Predictions of a model fitted to DFT for known or invented materials:

BaPbSiO4 in P212121; ML-DFT (r2SCAN) (remark: without LO-TO splitting); highest zone-center phonon: 948 cm⁻¹
Al<sub>x</sub>Ga<sub>1−x</sub>As (x = 0.375)–Hg<sub>0.375</sub>Zn<sub>0.625</sub>S<sub>0.5625</sub>Se<sub>0.4375</sub> heterointerface, coherently strained to (110)-oriented Ge; ML-HSE06+SOC (remark: this method failed a lab check); electron barrier from the first layer into the second: -1.0 eV
amorphous Zr2Ta2O9 on InGaP2; ML-r2SCAN with hybrid band edges (remark: a learned potential made the glass; this method failed a lab check); electron barrier: 1.3 eV
V<sub>2</sub>B<sub>3</sub> on top of Si (001); ML-DFT (r2SCAN); interface energy: 1.8 J/m²
Na2KAsSe4 in I-4; ML-r2SCAN+rVV10; electron effective mass: 0.8 electron masses
trigonal MgFe<sub>16</sub>B<sub>7</sub> in P3m1, no. 156; ML-DFT (r2SCAN); predicted band gap: 0.0 eV
NaTaO3/SrZr0.5Hf0.5O3 on PbSnO3(001); an ML model of a dielectric-dependent hybrid+SOC (remark: this method failed a lab check); electron barrier from the first layer into the second: 1.7 eV
Hf2V2O9 in Cmce, (011) surface; ML-DFT (r2SCAN); ionization energy: 7.8 eV
Pm-3m KZnF<sub>3</sub> (110) on top of Pnma La<sub>2</sub>TiO<sub>5</sub> (001); ML-r2SCAN+rVV10 (remark: this method failed a lab check); work of separation: 1.3 J/m²
Pm-3m MgAg(110) on P63mc GaN(10-10); ML-r2SCAN+rVV10 (remark: this method failed a lab check); work of separation: 1.8 J/m²
P6<sub>3</sub>/mmc Ti<sub>2</sub>AlN (0001) on top of R-3 CaPtF<sub>6</sub> (01-12); ML-r2SCAN+rVV10 (remark: this method failed a lab check); work of separation: 6.2 J/m²
TmAg3Cl6 in No. 148; ML-hybrid DFT (HSE06); electronic permittivity: 3.4
R-3m RbPrSe<sub>2</sub> (10-14) on a P4/nmm LaSeF (001) substrate; ML-r2SCAN+rVV10 with HSE06 band edges (remark: 4f levels left out); valence offset (film less substrate): 0.6 eV
rhombohedral Ba<sub>2</sub>SrWO<sub>6</sub> (01-12) surface in R3, no. 146; ML-DFT (r2SCAN); surface energy: 0.8 J/m²
KSr3Pb3Cl13 in R3; ML-DFT (r2SCAN); electron effective mass: 1.8 electron masses
P-31m CaSb2O6(10-11) on F-43m GaP(110); ML-r2SCAN+rVV10 with HSE06 band edges; valence offset (film less substrate): -3.3 eV
Hf3TiPt4 in Im-3m; ML-DFT (r2SCAN); predicted band gap: 0.0 eV
triclinic Sr<sub>3</sub>Zr<sub>3</sub>PdO<sub>11</sub> (101) surface in P1, no. 1, from the bulk band edges; ML-DFT (r2SCAN); ionization energy: 5.3 eV
tetragonal LaRhSe<sub>2</sub>F<sub>2</sub> in P4<sub>1</sub>, no. 76; ML-DFT (r2SCAN); shear modulus: 37 GPa
Zr2RhON3 in P-3m1; ML-DFT (r2SCAN); formation energy: -1.5 eV per atom
tetragonal Ba<sub>2</sub>NbMoO<sub>6</sub> in I4<sub>1</sub>/amd, no. 141; ML-DFT (r2SCAN); hole mass: 1.7 m_e
interface between a-Ti<sub>0.8</sub>Pr<sub>0.2</sub>O<sub>1.9</sub> and 4H-SiC; ML-r2SCAN with hybrid band edges (remark: a learned potential made the glass; this method failed a lab check; 4f levels left out); electron barrier: -0.4 eV
Cu (001)/MgSiN<sub>2</sub> (100) stack; ML-r2SCAN+rVV10 (remark: this method failed a lab check); work of separation: 1.9 J/m²
triclinic Ba<sub>6</sub>Sr<sub>2</sub>Al<sub>3</sub>Ga<sub>9</sub>Mo<sub>2</sub>O<sub>32</sub> in P-1, no. 2; ML-DFT (r2SCAN); static dielectric constant: 13